Neural-network predictions for possibly hypothetical materials:

ML-HSE06 run on Co1 Li1 Te4 in P2_1/c, monoclinic finished: estimated band gap = 0.2 eV
ML-HSE06 run on Rb3 S10 Sb3 Sm2 in P6_3/mmc, hexagonal (remark: 4f levels left out) finished: estimated band gap = 2.3 eV
ML-HSE06 run on As2 Ga1 Li1 O7 in C2, monoclinic finished: estimated band gap = 5.1 eV
ML-G0W0 with spin-orbit coupling run on ordered ZnSnAs0.5P1.5 in P6_3/m, hexagonal finished: estimated band gap = 1.2 eV
ML-HSE06 run on H14 I1 N7 Na1 O6 in C222_1, orthorhombic finished: estimated band gap = 1.9 eV
ML-HSE06 run on Ce1 Cu1 P2 Zn1 in P3m1, trigonal finished: estimated band gap = 0.4 eV
ML-HSE06 run on Ni1 V1 Zr1 in P-62m, hexagonal finished: estimated band gap = 0.0 eV
ML-HSE06 run on Ba2 Ni1 O6 S1 in P6_3mc, hexagonal finished: estimated band gap = 4.6 eV
ML-GW (G0W0 from HSE06) run on Mg1 Nb1 O4 in P2_1/m, monoclinic finished: estimated band gap = 5.2 eV
ML-HSE06 run on Nb4 P2 S21 in C2, monoclinic finished: estimated band gap = 2.3 eV
ML-HSE06 run on As1 K2 Li1 in Cmcm, orthorhombic finished: estimated band gap = 1.4 eV
ML-HSE06 with spin-orbit coupling run on O8 Se1 Sr2 Zn1 in P2/c, monoclinic finished: estimated band gap = 3.8 eV